* LaScO3(100) on Li2O(111): ML-r²SCAN+rVV10 with HSE06 band edges valence offset (film less substrate) -0.84 eV
* AlHf4C2N (11-22) in P63/mmc: ML-r2SCAN meta-GGA work function 3.57 eV
* Al2Cu2Se3S in C2, H replacing Se, in the growth environment that most promotes this defect: ML-r²SCAN with HSE06 band edges (remark: further charges may be stable) formation energy with Fermi level in mid gap 1.83 eV
* indium nitrate (In(NO3)3) in P63: ML-r2SCAN meta-GGA (remark: without LO-TO splitting) highest zone-center phonon frequency 1560 cm⁻¹
* Tl2Bi4S9 (01-12) in P-3c1, from the bulk band edges: ML-r²SCAN+rVV10 ionization potential 5.21 eV
* SnGaY (101) in Pnma: an ML model of the study of adsorption in HSE06 (starting from r²SCAN's structures) adsorption energy of H by HSE06 -0.39 eV
* a-Nb2O5-GeO2-Ga2O3-SiO2 (38.8 mol% GeO2, 6.2 mol% SiO2 and 3.1 mol% Ga2O3, balance Nb2O5): ML-r²SCAN+rVV10 (remark: a learned potential made the glass) density 3.98 g/cm³
* Cs2Ca2S3O12 (100) in P213: ML-r2SCAN meta-GGA ionization potential 6.26 eV
* UCaMgF8 in I-4: ML-r²SCAN+U and HSE06 electronic permittivity 2.31
* Cr2MnSe3S in Cm: ML-r2SCAN meta-GGA (remark: without LO-TO splitting) highest zone-center phonon frequency 332 cm⁻¹
* GaPdCoTi in I-4m2: ML-r2SCAN meta-GGA resistivity at 300 K 35.6 μΩ cm
* Li2PH in Cmcm: ML-r2SCAN meta-GGA hole mass 0.66 m_e
* Sc18S19 in Cm: ML-r2SCAN meta-GGA estimated band gap 0.00 eV
* monolayer ZrNCl on Td-WTe2: ML-r²SCAN+rVV10 unrelaxed work of separation 0.22 J/m²
* Ga2SrGeO6 in C2/c: ML-r2SCAN meta-GGA static dielectric constant 9.0
* BaFe4Sb2O12 in I4/m, at 300 K: ML-r2SCAN meta-GGA isotopically pure lattice thermal conductivity 5.3 W/(m K)
* BaTiF6(01-12) on CuInSe2(101): ML-r²SCAN+rVV10 with HSE06 band edges valence offset (film less substrate) -5.28 eV
* lanthanum orthoantimonate (LaSbO4) in P21/c, (100) surface plane: ML-r2SCAN meta-GGA ionization potential 5.95 eV
* Ta2S3 in P6322: ML-r²SCAN+rVV10 shear modulus 84 GPa
* MoPd3O6 in Cmc21: ML-r²SCAN+rVV10 shear modulus 27.0 GPa
* Rh5La2B4 in Fmmm: ML-r2SCAN meta-GGA resistivity at 300 K 44.4 μΩ cm
* NiMg2LaSr in P4/mmm, Ni–Mg antisite pair, charge: 0: ML-r2SCAN meta-GGA energy to exchange two nearby atoms 1.52 eV
* YLuO3/LaScO3 on KTaO3(001): an ML model of a dielectric-dependent hybrid + SOC (remark: this method failed a lab check) electron barrier from the first layer into the second -0.48 eV
* Mo9Na2N12 in P-31m: ML-r2SCAN meta-GGA estimated band gap 0.00 eV
* I41md TaAs(101) on Fm-3m SrCl2(111): ML-r²SCAN+rVV10 (remark: this method failed a lab check) work of separation 0.57 J/m²
* BeGeN2 in I-42d, N vacancy: ML-HSE06 hybrid DFT (remark: further charges may be stable) transition level above valence band (0/-1) 3.79 eV
* Mg2NF(001)/BaS(100) junction: ML-r²SCAN+rVV10 (remark: this method failed a lab check) work of separation 0.54 J/m²
* La4SnAs6PPt8 in C2/c: ML-r2SCAN meta-GGA shear modulus 40.9 GPa
* W2B on GaAs(001): ML-r²SCAN with HSE06 band edges (remark: this method failed a lab check) electron barrier 0.62 eV
* ScRh3(111)/Cr2AlC(0001) junction: ML-r²SCAN+rVV10 (remark: this method failed a lab check) work of separation 5.27 J/m²
* Pb2MgSe4 in P4/nmm: ML-HSE06 hybrid DFT estimated band gap 0.00 eV
* β-Ga0.75Al1.25O3–β-Ga1.25Al0.75O3 heterointerface (substrate: β-Al0.75In0.25GaO3(−201)): an ML model of a dielectric-dependent hybrid + SOC (remark: this method failed a lab check) electron barrier from the first layer into the second -0.45 eV